Learned estimates of DFT results for possibly hypothetical materials (not first-principles results).

ML-DFT-r2SCAN gives AuCr on a-ZrO2 (remark: a learned potential made the glass; this method failed a lab check) an effective work function (EWF) of 4.28 eV.